Surrogate-model predictions

estimated r2SCAN+rVV10 gives F-43m AlAs(110) on Fd-3m ZnFe2O4(100) an ideal work of separation (W_sep) of 2.63 J/m².
estimated r2SCAN+rVV10 gives cubic copper(100) grown on tetragonal BaAu2O4(112) (remark: this method failed a lab check: work of separation) an ideal work of separation (W_sep) of 2.81 J/m².
estimated r2SCAN+rVV10 predicts that tetragonal Ca3BN3(110) grown on orthorhombic SrCaSi(001) has an ideal work of separation (W_sep) of 1.31 J/m².
estimated r2SCAN+rVV10 gives cubic silver(110) grown on cubic FeCo(110) an ideal work of separation (W_sep) of 2.81 J/m².
estimated r2SCAN+rVV10 gives hexagonal LaCu2(0001) grown on titanium disilicide (021) [Cmcm] an ideal work of separation (W_sep) of 2.97 J/m².
estimated r2SCAN+rVV10 predicts that tetragonal CoPt(100) grown on cubic nickel disilicide (111) has an ideal work of separation (W_sep) of 3.7 J/m².
estimated r2SCAN+rVV10 predicts that cubic dirhodium phosphide (110) grown on tetragonal Zr3Te(100) has an ideal work of separation (W_sep) of 3.14 J/m².
estimated r2SCAN+rVV10 gives tetragonal lanthanum fluorosulfide (001) grown on trigonal barium zincate (01-12) an ideal work of separation (W_sep) of 0.93 J/m².